Estimated by a model fitted to DFT

formula  theory  remark  work of separation [J/m²]
P63/mmc Mg(0001) on F-43m BP(111)B  ML-estimated r2SCAN+rVV10  this method failed a lab check: work of separation  1.88
monoclinic Ta2O5 (110)/monoclinic LaTaO4 (011)  ML-estimated r2SCAN+rVV10  -  1.17